Machine-learning estimates, not calculations

surrogate HSE06 gives the (B$_{Be}$–Co$_{i}$) defect complex in wurtzite BeO (space group P6$_{3}$mc) a binding energy (Fermi energy at the valence band edge, positive if bound) of -1.62 eV.
ML-predicted HSE06 gives the (Nb$_{Hf}$–W$_{Hf}$) defect complex in polar orthorhombic HfO$_{2}$ (space group Pca2$_{1}$) (remark: shallow levels aren't counted) a transition level ε(-4/-3) measured from the VBM of 5.24 eV.
ML-HSE06 predicts that the (Se$_{Si}$–V$_{C}$) defect complex in 4H-SiC (remark: shallow levels aren't counted) has a transition level ε(0/+1) measured from the VBM of 1.6 eV.
ML-estimated HSE06 gives the (W$_{B}$–Be$_{i}$) defect complex in hexagonal BN a binding energy (W$_{B}^{+2}$ + Be$_{i}^{+2}$ -> (W$_{B}$-Be$_{i}$)$^{+4}$, positive if bound) of -2.1 eV.
surrogate r²SCAN gives vacancy-assisted diffusion of substitutional selenium on tellurium sites in zincblende CdTe (space group F$\bar{4}$3m) (neutral) a migration barrier of 1.86 eV.
ML-estimated r²SCAN predicts that vacancy-assisted diffusion of substitutional selenium on sulfur sites in zincblende ZnS (space group F$\bar{4}$3m) (+2 charge state) has a migration barrier of 1.75 eV.
estimated r²SCAN predicts that iron hopping between interstitial positions in ordered ferroelectric HfZrO$_{4}$ (space group Pc) (+4 charge state) has a migration barrier of 2.49 eV.
ML-HSE06 predicts that the (Ge$_{Sn}$–Co$_{i}$) defect complex in alpha-SnO (space group P4/nmm) has a binding energy (Ge$_{Sn}^{0}$ + Co$_{i}^{+1}$ -> (Ge$_{Sn}$-Co$_{i}$)$^{+1}$, positive if bound) of 0.11 eV.
ML-estimated HSE06 gives the (S$_{C}$–Fe$_{i}$) defect complex in cubic diamond (C) a binding energy (S$_{C}^{+1}$ + Fe$_{i}^{0}$ -> (S$_{C}$-Fe$_{i}$)$^{+1}$, positive if bound) of 1.63 eV.
ML-estimated HSE06 predicts that Br on O's site next to Y on Si's site in alpha-quartz SiO2 (space group P3221) (remark: shallow levels aren't counted) has a transition level ε(+1/+2) measured from the VBM of 0.73 eV.
ML-predicted r²SCAN predicts that lanthanum hopping between interstitial positions in zincblende GaSb (space group F$\bar{4}$3m) (+3 charge state) has a migration barrier of 1.39 eV.
ML-predicted r²SCAN predicts that iodine hopping between interstitial positions in rutile TiO$_{2}$ (space group P4$_{2}$/mnm) (+1 charge state) has a migration barrier of 1.11 eV.